Rough figures, taken from calculations and perturbed at random

[approximate HSE] zincblende GaAs, zinc–tellurium defect pair (ZnGa–TeAs): E_bind for Te_As[+1] + Zn_Ga[-1] -> (Te_As-Zn_Ga)[0] (positive if bound) = 0.34 eV
[approximate HSE] m-ZrO₂, vacancy–aluminum defect pair (VO–AlZr): E_bind for neutral defects (positive if bound) = 3.7 eV
[approximate HSE] 4H-SiC, sulfur–germanium defect pair (SC–GeSi): E_bind for Ge_Si[0] + S_C[0] -> (Ge_Si-S_C)[0] (positive if bound) = 0.21 eV
[approximate HSE] diamond cubic Si (space group Fd-3m), N on Si's site next to a vacancy of Si: E_bind for N_Si[0] + V_Si[0] -> (N_Si-V_Si)[0] (positive if bound) = 2.21 eV
[approximate HSE] monoclinic HfO₂ (space group P2₁/c), vacancy–tungsten defect pair (VO–WHf): E_bind for W_Hf[0] + V_O[+2] -> (W_Hf-V_O)[+2] (positive if bound) = 0.16 eV
[approximate HSE] sinoite (Si₂N₂O), hydrogen–vacancy defect pair (Hᵢ–V_Si) (remark: the host may rearrange around v_Si–H_i(0); v_Si–H_i(0) may not be converged; v_Si can rearrange into a lower defect): E_bind for neutral defects (positive if bound) = 4.71 eV
[approximate HSE] HfZrO₄ (space group Pc), tungsten–magnesium defect pair (WHf–MgHf), an ordered alloy (remark: the host may rearrange around Mg_Hf–W_Hf(+3); the host may rearrange around Mg_Hf–W_Hf(+2)): (+3/+2) triple donor level above the valence band = 0.45 eV
[approximate HSE] α-Al2O3 (space group R-3c), C on Al's site next to C on O's site (remark: a level of C_Al–C_O may be missing): (-1/-3) transition level above the valence band = 5.48 eV
[approximate HSE] w-AlN, vacancy–boron defect pair (VAl–BAl) (remark: B_Al–v_Al(+3) can rearrange into a lower defect; the host may rearrange around B_Al–v_Al(+3); B_Al–v_Al can rearrange into a lower defect): (+3/+1) transition level above the valence band = 0.51 eV
[approximate HSE] rutile SnO₂ (space group P4₂/mnm), zinc–zinc defect pair (ZnSn–ZnSn) (remark: Zn_Sn–Zn_Sn(-4) may not be converged): E_bind for Zn_Sn[-2] + Zn_Sn[-2] -> (Zn_Sn-Zn_Sn)[-4] (positive if bound) = -1.92 eV
[approximate HSE] hexagonal La₂O₃, vacancy–zirconium defect pair (VLa–ZrLa) (remark: a level of Zr_La(0) may be missing): E_bind for Zr_La[0] + V_La[-3] -> (Zr_La-V_La)[-3] (positive if bound) = 0.05 eV
[approximate HSE] tetragonal SrTiO₃, hydrogen–vacancy defect pair (Hᵢ–V_Ti) (remark: sensitive to the host's soft mode; the perfect host can distort, which the reference lacks; v_Ti can rearrange into a lower defect): E_bind for V_Ti[-4] + Hᵢ[+1] -> (V_Ti-Hᵢ)[-3] (positive if bound) = 1.16 eV
[approximate HSE] β-Si₃N₄ (space group P6₃/m), vacancy on the silicon sublattice (VSi) (remark: v_Si can rearrange into a lower defect): (-1/-2) double acceptor level above the valence band = 1.4 eV
[approximate r²SCAN] zincblende AlAs (space group F4̄3m), interstitial potassium (Kᵢ) diffusion, singly positive: energy barrier for three-dimensional migration = 1.34 eV
[approximate r²SCAN] anatase TiO₂ (space group I4₁/amd), interstitial bromine (Brᵢ) diffusion, singly negative: migration barrier in the (0 0 1) plane = 0.93 eV
[approximate HSE] monoclinic Ga₂O₃, zirconium–nitrogen defect pair (ZrGa–NO): E_bind for neutral defects (positive if bound) = 2.34 eV
[approximate r²SCAN] zincblende ZnSe (space group F4̄3m), interstitial zirconium (Zrᵢ) diffusion, singly positive, unpaired electrons: 3 (remark: The search reached its limit of time before it had tried every likely hop, so a lower path is likelier than usual; If the spin changes on the way, to 1 unpaired electrons, the barrier in r2SCAN could be as low as 0.78 eV): energy barrier for three-dimensional migration = 1.73 eV
[approximate HSE] wurtzite GaN (space group P6₃mc), zinc–fluorine defect pair (ZnGa–FN): E_bind for F_N[+2] + Zn_Ga[-1] -> (F_N-Zn_Ga)[+1] (positive if bound) = 1.35 eV
[approximate HSE] diamond-cubic Ge, vacancy–vacancy defect pair (VGe–VGe): E_bind for V_Ge[-1] + V_Ge[-1] -> (V_Ge-V_Ge)[-2] (positive if bound) = 1.37 eV
[approximate HSE] orthorhombic YF₃ (space group Pnma), interstitial iron (Feᵢ) diffusion, net charge 0, unpaired electrons: 2 (remark: The lowest form's or the saddle's largest moves, in the smaller cell and then in HSE06, add up to over 0.8 Å, so HSE06's value is less sure): migration barrier along [0 1 0] = 0.17 eV
[approximate r²SCAN] bcc Ta (space group Im3̄m), V_Ta-mediated Cu_Ta diffusion: energy barrier for three-dimensional migration = 1.49 eV
[approximate HSE] rhombohedral LaAlO₃, magnesium-for-aluminum substitution (MgAl): (+1/0) donor level above the valence band = -0.04 eV
[approximate HSE] cubic Y₂O₃, vacancy on the yttrium sublattice (VY) (remark: the host may rearrange around v_Y(+2); the host may rearrange around v_Y(+1); a lower state of v_Y(+2) may be missing): (+2/+1) double donor level above the valence band = 0.9 eV
[approximate r²SCAN] bulk 2H-WSe₂ (space group P6₃/mmc), V_Se-mediated N_Se diffusion, singly negative: migration barrier in the (0 0 1) plane = 2.42 eV